Li$_2$CaSn$_2$Te$_4$ (space group R$\bar{3}$m) | ML-r2SCAN+rVV10 (remark: without LO-TO splitting) | highest zone-center phonon: 315 cm-1
CsCdH$_3$ (001) (space group P2$_1$2$_1$2$_1$) | ML-DFT-r2SCAN | surface energy: 0.14 J/m2
Ti$_2$In$_4$Ag$_4$S$_9$O$_3$ (space group P2$_1$) | ML-DFT-r2SCAN | bulk modulus: 52 GPa
ScSbO$_4$ (space group P2$_1$/c) | ML-PBE0 | predicted band gap: 5.02 eV
C$_6$H$_2$Cl$_3$OTl (space group C2/c) | ML-r2SCAN+rVV10 | hole mass: 3.6 m_e
Y$_2$Te$_2$S (space group P6$_3$mc) | ML-r2SCAN+rVV10 | bulk modulus: 38.1 GPa
Fe(110)–single-layer BiOCl interface | ML-r2SCAN+rVV10 | unrelaxed work of separation: 0.65 J/m²
Fm-3m Pd(111) on F-43m InSb(111)A | ML-r2SCAN+rVV10 with HSE06 band edges (remark: this method failed a lab check) | electron barrier: -0.01 eV